Estimated by a model fitted to DFT

Within estimated HSE06, Al on Cd's site next to Sn on Cd's site in zinc-blende CdTe is found to have a E_B (neutral) of 0.18 eV.
Ga substituting for Ge paired with substitutional In on the Ge sublattice in rutile GeO2 was studied in surrogate HSE06 (remark: shallow levels aren't counted), where its transition level above valence band (0/-1) equals 0.63 eV.
One S atom in place of a host O atom next to N at an interstitial site in β-Ga2O3 was studied in ML-predicted HSE06, where its binding energy of the complex formed via S_O(0) + N_i(+1) → S_O–N_i(+1) equals 0.23 eV.
Within estimated HSE06, interstitial C next to interstitial Cr in cubic diamond (C) is found to have a stabilization energy of the pair in C_i(0) + Cr_i(+1) → C_i–Cr_i(+1) of 4.43 eV.
Mn migration by the vacancy mechanism in Y2O3 (space group Ia-3) (bixbyite, on Y's site, paired with a vacancy of Y, charge +1) was studied in ML-estimated HSE06, where its migration energy equals 2.98 eV.
Sc on Al's site next to Se on O's site in alpha-Al2O3 was studied in estimated HSE06, where its binding energy of the neutral pair equals 0.16 eV.
Within ML-estimated HSE06, a nearest-neighbor pair of P on the In site and Ge in place of one In atom in bixbyite In2O3 (space group Ia-3) (remark: shallow levels aren't counted) is found to have a transition level for +3/+1 relative to the VBM of 2.32 eV.
Within ML-estimated HSE06, a Nb_Zr substitution paired with a Ta_Zr substitution in monoclinic ZrO2 (space group P21/c) (remark: shallow levels aren't counted) is found to have an energy of the +2/+1 transition above the valence band top of 3.63 eV.